Surrogate-model predictions

[surrogate HSE06] 4H-SiC, Naᵢ–Liᵢ complex: binding energy (positive if bound) for E_F at midgap = -0.16 eV
[surrogate HSE06] ordered Hf₀.₅Zr₀.₅O₂ in Pc, #7, La_Hf–Cu_Zr complex, long-range-ordered alloy: binding energy (positive if bound) for neutral defects = 1.34 eV
[surrogate HSE06] wurtzite BeO in P63mc, I on O's site next to Mg on Be's site: binding energy (positive if bound) for I_O⁻ + Mg_Be²⁻ → (I_O–Mg_Be)³⁻ = 1.04 eV
[ML-predicted HSE06] zinc-blende SiGe in F-43m, In on Si's site next to a vacancy of Si, an ordered alloy: binding energy (positive if bound) for In_Si⁻ + V_Si²⁻ → (In_Si–V_Si)³⁻ = -0.15 eV
[ML-predicted HSE06] GaN, Kᵢ–O_N complex: binding energy (positive if bound) for E_F at midgap = -0.48 eV
[ML-estimated HSE06] CuAu-I ordered In₀.₅Ga₀.₅As, S_As–Ge_In complex, long-range-ordered alloy (remark: shallow levels aren't counted): (2+/0) CTL below the CBM = 0.16 eV
[surrogate HSE06] AlN, Hᵢ–As_N complex (remark: shallow levels aren't counted): (+/-) CTL above the VBM = 3.37 eV
[estimated r²SCAN] Si, interstitial Ni diffusion, q=+1: migration barrier = 0.19 eV
[ML-predicted HSE06] C in Fd-3m, B on C's site next to interstitial Cr: binding energy (positive if bound) for B_C⁻ + Crᵢ⁰ → (B_C–Crᵢ)⁻ = 0.57 eV
[surrogate HSE06] diamond-cubic Ge in Fd-3m, Si on Ge's site next to interstitial vanadium (V, which isn't a vacancy): binding energy (positive if bound) for E_F at the CBM = 0.13 eV
[ML-HSE06] HfO₂ in Pca2₁, #29, Hᵢ–As_Hf complex: binding energy (positive if bound) for neutral defects = 3.21 eV
[surrogate HSE06] monoclinic ZrO₂, Liᵢ–As_O complex: binding energy (positive if bound) for neutral defects = 3.17 eV
[surrogate HSE06] alpha-quartz SiO₂, V_O–Na_Si complex: binding energy (positive if bound) for E_F at the CBM = 1.17 eV
[ML-HSE06] cubic In₂O₃, W_In–Ti_In complex: binding energy (positive if bound) for Ti_In⁺ + W_In³⁺ + e⁻ → (Ti_In–W_In)³⁺ = -0.51 eV
[ML-HSE06] ZnO, vacancy-mediated N diffusion on the O sublattice, q=-1: migration barrier = 2.79 eV
[surrogate r²SCAN] InP, interstitial W diffusion, q=0: migration barrier = 1.11 eV
[estimated HSE06] ZnGaInO₄ in P2/m, #10, Y_In–Li_In complex, long-range-ordered alloy (remark: shallow levels aren't counted): (+/0) CTL above the VBM = 0.37 eV
[surrogate HSE06] monoclinic Ga₂O₃, Na_Ga–Ga_O complex: binding energy (positive if bound) for Ga_O⁺ + Na_Ga²⁻ → (Ga_O–Na_Ga)⁻ = 1.59 eV
[estimated HSE06] hafnon (HfSiO₄), Mnᵢ–P_Si complex (remark: shallow levels aren't counted): (2-/4-) CTL above the VBM = 6.39 eV
[ML-estimated r²SCAN] Ta in Im-3m, La migration by the vacancy mechanism, bcc, on Ta's site, paired with a vacancy of Ta: migration barrier = 1.24 eV
[ML-estimated HSE06] ceria (CeO₂), Coᵢ–Clᵢ complex (remark: shallow levels aren't counted): (+/0) CTL above the VBM = 2.64 eV
[ML-estimated HSE06] α-Al₂O₃ in R3̄c, #167, Cᵢ–Ca_Al complex: binding energy (positive if bound) for neutral defects = 3.86 eV
[estimated HSE06] 2H-WSe₂, Te_Se–Lu_W complex (remark: shallow levels aren't counted): (0/-) CTL above the VBM = 0.42 eV
[surrogate HSE06] GaAs, Feᵢ–O_As complex: binding energy (positive if bound) for neutral defects = 0.81 eV